Approximate values: calculated results with some random noise added.

This section concerns a defect pair of a substitutional Be impurity at the Ga site and an interstitial H atom in β-gallium sesquioxide, whose transition level above valence band (+1/0) in approximate PBE0 is about 0.73 eV.
With approximate PBE0, the binding energy (positive if they attract) (Mg_Zr(0) + Ti_Zr(0) → Mg_Zr–Ti_Zr(0)) for a defect pair of a substitutional Mg impurity at the Zr site and a substitutional Ti impurity at the Zr site in monoclinic zirconium(IV) oxide is about 0.13 eV.
For Ga_i diffusion in hexagonal lanthanum sesquioxide (q = +1), approximate DFT (r2SCAN) gives the migration barrier (within the (0 0 1) plane) as 1.47 eV.
The predicted hole barrier from the first layer into the second for β-Al0.5In0.25Ga1.25O3/β-AlGaO3 on β-Ga2O3(001) (remark: this method failed a lab check: barrier for holes), using approximate dielectric-dependent hybrid+SOC, is about 0.07 eV.
We consider Ga on Si's site next to S on O's site in alpha-quartz SiO2 (P3221), for which the approximate hybrid DFT (HSE06) binding energy (positive if they attract) (between neutral defects) is about 2.7 eV.
Approximate PBE0 puts the transition level above valence band (+2/+1) for a defect pair of a substitutional Hf impurity at the Ge site and a substitutional Y impurity at the Ge site in α-quartz germanium(IV) oxide (remark: the host may rearrange around Hf_Ge–Y_Ge(+1); a lower state of Hf_Ge–Y_Ge(+1) may be missing; the host may rearrange around Hf_Ge–Y_Ge(+2)) at about 0.6 eV.
The approximate r2SCAN+rVV10 with HSE06 band edges prediction for the conduction offset (film less substrate) of a CdS(11-20) [P63mc]/Cu2ZnSiTe4(110) [I-42m] stack is about -0.5 eV.
For a ZrVSi contact to H-terminated diamond(110) (remark: this method failed its lab check), the approximate r2SCAN with HSE06 band edges hole barrier is about 0.9 eV.
Going by approximate HSE06+SOC, the hole barrier from the first layer into the second for a Zn0.6875Mg0.3125Se/AlAs heterostructure grown on GaAs(110) should be about -0.77 eV.
Based on approximate hybrid DFT (HSE06), the transition level above valence band (-1/-2) for a defect pair of a substitutional Be impurity at the Al site and an As-site vacancy in AlAs (aluminium arsenide) (remark: the host may rearrange around Be_Al–v_As(-2)) is estimated at 2.0 eV.
Using approximate hybrid DFT (HSE06), we find that the conduction band offset (GaP less Si) for the interface of GaP on Si(001) is about 0.35 eV.
For a Hg0.5Mg0.5Te/InSb heterostructure grown on InSb(110) (remark: this method failed a lab check: barrier for electrons), we find the approximate HSE06+SOC electron barrier from the first layer into the second to be about -0.26 eV.
In the approximate r2SCAN+rVV10 with HSE06 band edges description of Pnma Sb2S3(100) on P-4m2 InGaAs2(001) [zincblende (100)], the conduction offset (film less substrate) is about -0.55 eV.
For a system consisting of a LiI(110) [Fm-3m]/CuAlTe2(110) [I-42d] stack, the approximate r2SCAN+rVV10 with HSE06 band edges valence offset (film less substrate) is -1.57 eV.
